Neural-network predictions for real and hypothetical materials (not calculations):

ML-r2SCAN+rVV10 with HSE06 band edges predicts that I-42m Cu2ZnGeS4(110) on Fm-3m LiCl(100) has a valence offset (film less substrate) of 2.2 eV.

ML-r2SCAN+rVV10 predicts that SrBa6Te6S9 (#36) has a hole mass of 1.0 m_e.